Ba2In3Ga12Rh5 in P-6m2 by ML-r2SCAN meta-GGA => highest phonon frequency 241 cm-1
BaMg3O4 in P63/mmc by ML-r2SCAN meta-GGA => highest phonon frequency 666 cm-1
cadmium tin nitride in Pna2_1 by ML-r2SCAN meta-GGA => highest phonon frequency 680 cm-1
Eu7Br2F12 in P-6 by ML-r2SCAN meta-GGA => highest phonon frequency 377 cm-1
IrCaBa2O6 in P2_1/c by ML-r2SCAN meta-GGA => highest phonon frequency 757 cm-1
LuSc8Si3S4 in P63/mmc by ML-r2SCAN meta-GGA => highest phonon frequency 387 cm-1
platinum diselenide in Pa-3 by ML-r2SCAN meta-GGA => highest phonon frequency 226 cm-1
ZnSrGe2As4 in I-4 by ML-r2SCAN meta-GGA => highest phonon frequency 282 cm-1
As2Se2S in P321 by ML-r2SCAN meta-GGA => highest phonon frequency 341 cm-1
BiFe2Nb4 in Fd-3m by ML-r2SCAN meta-GGA => highest phonon frequency 288 cm-1
PdSi2O6 in Pmna by ML-r2SCAN meta-GGA => highest phonon frequency 1119 cm-1
K6Na4Ge3Sb5Pd2 in P-6m2 by ML-r²SCAN+rVV10 => highest phonon frequency 246 cm-1